Surrogate-model predictions

formula & method & remark & work of separation [J/m²] \\
\hline
NdGa2(10-12)/CdZnTe2(001) [zincblende (100)] & ML-estimated r²SCAN+rVV10 & this method failed a lab check: work of separation & 1.57 \\